Rough figures, taken from calculations and perturbed at random

| Compound | Space group | Case | Method | Remark | Ε(+1/-1) − E_V [eV] |
|---|---|---|---|---|---|
| InGaZnO4 | P2/m | Si substituting for Ga and the In monovacancy on neighbouring sites, an ordered alloy | approximate HSE06 | Si_Ga–v_In(+1) can rearrange into a lower defect; the host may rearrange around Si_Ga–v_In(+1); Si_Ga–v_In can rearrange into a lower defect | 0.72 |